Estimates, from a fitted model

compound | ML-estimated C12 [GPa]
ZrIn3P5O19, 33
Pt₀.₀₅Zr₀.₉₅W₂O₈, 75
Na4Sn2Te3O15, 65
Zr₀.₉₂Ta₀.₀₈C₀.₉₄, 100
Co₂Cu₂TaY, 110
La2Pt2O7, 140
lutetium(III) bromide (LuBr₃), 10
Al₁.₉₈Ca₀.₁₂Fe₀.₄₇Ge₀.₀₈Mn₂.₄₃O₁₂Si₂.₉₂, 110